Estimates, from a fitted model

# ML-estimated formation energy [eV/atom]; ML-estimated fusion temperature [kelvins]; ML-estimated tensile modulus [GPa]
ZrF2 -3.28 1421 110
In3 Y5 -0.54 1623 74
barium gallate -2.59 1849 100
Ba4 Sn23 -0.35 762 42
I50 N2 0.10 357 13
Cu13 Ga4 -0.12 1124 130
As7 Cu3 (space group P2<sub>1</sub>/c, monoclinic) -0.07 843 100
Ir1 Ti2 -0.67 1999 180
Cl3 Cs4 I3 Ni1 -1.61 763 14
CeMnO3 -2.99 2020 160
Ge1 S1 Sc2 -1.55 2110 130
Mn2Ge3 -0.11 1039 140
europium tantalate -3.44 2200 200
BiSeBr<sub>0.6</sub>Cl<sub>0.4</sub> -0.59 789 31
H1 S1 Sm1 -1.70 1821 140
C3 Pd4 0.23 1239 110
ScBr3 -1.99 1009 26
Bi4 H1 K1 O7 -1.29 993 53
Hf(YSn)6 -0.83 1879 110
Cu2ZrO3 -2.08 1601 100
Br20 Hg2 Re3 Tl6 -0.68 663 20
Bi2 Cu1 0.05 628 50
Ca1 O3 -1.69 1129 100
Cu22 Ta3 0.03 1298 150
Cu1 Fe2 0.09 1344 150
Cl3 Cr1 O9 (space group P2<sub>1</sub>/c, monoclinic) -0.30 305 20
K6 O14 Pt2 Se3 -1.40 999 44
I6 K3 La1 -1.69 825 14
Co3 H9 S11 Se2 -0.28 646 39
Al2 Ge1 Mn1 -0.24 1236 160
Sb8 Te1 -0.05 728 52